# Learned estimates of DFT results

compound & space group & system & method & remark & result \\
\hline
Ge$_2$TeSe$_4$ (120) & No. 87 & from the bulk band edges & ML-r2SCAN+rVV10 & - & valence band maximum below the vacuum level 5.58 eV \\
Li11GeAs5 & Cm & - & ML-r2SCAN & - & Drude plasma frequency 0.74 eV \\
In$_x$Ga$_{1-x}$As (x = 0.4375)–GaSb heterointerface, strained to InP (001) & - & - & ML-HSE06 with spin–orbit coupling & this method failed a lab check & conduction band offset ΔE$_c$ (positive if lower in the first layer) 0.85 eV \\
Au (001) on a Fe2P-structured Pd$_2$Si (0001) substrate & - & - & ML-r2SCAN+rVV10 & this method failed a lab check & W$_{sep}$ 2.57 J/m^2 \\
amorphous Ni$_{46}$Ca$_{41}$Co$_{13}$ alloy & - & - & ML-r2SCAN & a learned potential made the glass; the modulus is about 15% above a fully relaxed glass's & Young's modulus 42.0 GPa \\
Au$_2$SrGeSe$_4$ & No. 23 & - & ML-r2SCAN and r2SCAN+rVV10 & - & static dielectric constant ε$_0$ 14.9 \\
Zn$_{16}$Si$_7$CO$_{32}$ & No. 8 & - & ML-r2SCAN, quasi-harmonic to first order & - & mean linear thermal expansion coefficient at room temperature from r2SCAN 1.2 ppm/°C \\
Bi$_2$GeO$_5$ & No. 36 & bismuth–germanium anti-site defect pair, charge: 0 & ML-r2SCAN & - & formation energy of a close antisite pair 1.91 eV \\
a-Si$_{0.53}$Sn$_{0.47}$O$_2$ & - & - & ML-r2SCAN+rVV10 & a learned potential made the glass & formation energy per atom -2.33 eV atom⁻¹ \\
NaYO2 & R-3m & at 300 K & ML-r2SCAN & - & monoisotopic lattice thermal conductivity 8.3 W/mK \\
a-Se$_{61}$Te$_{21}$Ge$_{18}$ & - & - & ML-r2SCAN with HSE06's shift & a learned potential made the glass; this method failed a lab check & estimated optical band gap (Tauc) 1.27 eV \\
GaN & No. 186 & Si$_{Ga}$ center & ML-r2SCAN with HSE06 band edges & further charges may be stable & (0/+1) CTL above the VBM 3.18 eV \\
TaSnPd12Au4 & P4/nmm & - & ML-r2SCAN & - & Drude plasma frequency 3.67 eV \\
Hf4TiAl3Mo10O30 & P-1 & - & ML-r2SCAN+U & - & bulk modulus K 196 GPa \\
TaAlSr$_2$O$_6$ & No. 87 & N$_{O}$ center & ML-HSE06 & further charges may be stable & (-1/0) CTL above the VBM 1.76 eV \\
In$_x$Ga$_{1-x}$P (x = 0.5625)–GaP heterointerface, strained to Al$_{0.9375}$Ga$_{0.0625}$As (001) & - & - & ML-HSE06 with spin–orbit coupling & this method failed a lab check & conduction band offset ΔE$_c$ (positive if lower in the first layer) -0.09 eV \\
a-Ti$_{0.66}$Si$_{0.34}$O$_{0.98}$N$_{0.68}$ & - & - & ML-r2SCAN+rVV10 & a learned potential made the glass & formation energy per atom -2.39 eV atom⁻¹ \\
GaP$_{1-x}$Sb$_x$ (x = 0.6875)–GaAs$_{1-x}$Sb$_x$ (x = 0.1875) heterointerface, strained to InP (001) & - & - & ML-HSE06 with spin–orbit coupling & this method failed a lab check & conduction band offset ΔE$_c$ (positive if lower in the first layer) -0.47 eV \\
CuH$_{28}$C$_{28}$N$_{13}$Cl$_4$O$_5$ & No. 159 & - & ML-r2SCAN+rVV10 & - & m$_h$* 16.9 mₑ \\
In$_2$Se$_2$S & No. 109 & Zr$_{In}$ center & ML-r2SCAN+rVV10 with HSE06 band edges & further charges may be stable & (0/+1) CTL above the VBM 1.85 eV \\
amorphous As30Ge10S60 & - & - & ML-r2SCAN+D3 & a learned potential made the glass & formation energy per atom -0.13 eV atom⁻¹ \\
BeBaSi & No. 194 & - & ML-r2SCAN, quasi-harmonic to first order & - & mean linear thermal expansion coefficient at room temperature from r2SCAN 12.0 ppm/°C \\
ScSF & P42/mmc & - & ML-PBEsol & - & bulk modulus K 108 GPa \\
Fm-3m ThN(100) on C2/c Y2SiO5(10-1) & - & - & ML-r2SCAN+rVV10 & this method failed a lab check & W$_{sep}$ 1.27 J/m^2 \\